At the ML-r²SCAN with HSE06 band edges level, Cr3Si/N-terminated diamond(110) (remark: this method failed a lab check) shows an electron barrier of 2.66 eV.
At the ML-r²SCAN with HSE06 band edges level, Nb3Te4/AlN(000-1) (remark: this method failed a lab check) shows an electron barrier of 2.95 eV.
According to ML-r²SCAN with HSE06 band edges, Be5Au/Cd2SeTe(001) (remark: this method failed a lab check) has an electron barrier of -0.14 eV.
At the ML-r²SCAN with HSE06 band edges level, VPt/CdSe(0001) (remark: this method failed a lab check) shows an electron barrier of -0.27 eV.
According to ML-r²SCAN with HSE06 band edges, ZrGa2/GaN(10-10) (remark: this method failed a lab check) has an electron barrier of 0.71 eV.
At the ML-r²SCAN with HSE06 band edges level, YAg on Ge(111) (remark: this method failed a lab check) shows an electron barrier of 0.34 eV.
At the ML-r²SCAN with HSE06 band edges level, LaSi2/H-terminated diamond(110) (remark: this method failed a lab check) shows an electron barrier of 3.96 eV.
According to ML-r²SCAN with HSE06 band edges, Pt3Ga/AlGaN2(10-10) (remark: this method failed a lab check) has an electron barrier of 2.18 eV.
At the ML-r²SCAN with HSE06 band edges level, NiSb2/Si(111) (remark: this method failed a lab check) shows an electron barrier of 0.63 eV.
According to ML-r²SCAN with HSE06 band edges, NbCr2/Ga2AsP(001) (remark: this method failed a lab check) has an electron barrier of 0.97 eV.
According to ML-r²SCAN with HSE06 band edges, LaC2 on AlGaN2(10-10) (remark: this method failed a lab check) has an electron barrier of 1.76 eV.
At the ML-r²SCAN with HSE06 band edges level, Nb3Pb/Ge(001) (remark: this method failed a lab check) shows an electron barrier of 0.53 eV.
According to ML-r²SCAN with HSE06 band edges, Mg3La on CdTe(001) (remark: this method failed a lab check) has an electron barrier of -0.05 eV.
According to ML-r²SCAN with HSE06 band edges, NbS/AlN(10-10) (remark: this method failed a lab check) has an electron barrier of 2.52 eV.
At the ML-r²SCAN with HSE06 band edges level, RuSb/Si(110) (remark: this method failed a lab check) shows an electron barrier of 0.51 eV.
At the ML-r²SCAN with HSE06 band edges level, Ru2B3/AlGaAs2(110) (remark: this method failed a lab check) shows an electron barrier of 0.70 eV.
According to ML-r²SCAN with HSE06 band edges, Mo2N on AlGaSb2(001) (remark: this method failed a lab check) has an electron barrier of 0.47 eV.
According to ML-r²SCAN with HSE06 band edges, HfNi2Si2 on β-Ga2O3(100) (remark: this method failed a lab check) has an electron barrier of 0.12 eV.
According to ML-r²SCAN with HSE06 band edges, Y5Sn3 on Si(001), with segregated Ba (remark: this method failed a lab check) has an electron barrier of 0.18 eV.
At the ML-r²SCAN with HSE06 band edges level, YRh2/ZnO(000-1) (remark: this method failed a lab check) shows an electron barrier of -0.08 eV.
At the ML-r²SCAN with HSE06 band edges level, SrSi/GaSb(001) (remark: this method failed a lab check) shows an electron barrier of 0.16 eV.
At the ML-r²SCAN with HSE06 band edges level, Zr3In/Cd2SeTe(001) (remark: this method failed a lab check) shows an electron barrier of -0.11 eV.
According to ML-r²SCAN with HSE06 band edges, Ta2Ni/Si(001), with segregated P (remark: this method failed a lab check) has an electron barrier of 0.44 eV.
At the ML-r²SCAN with HSE06 band edges level, IrTe2/GaN(0001) (remark: this method failed a lab check) shows an electron barrier of 0.50 eV.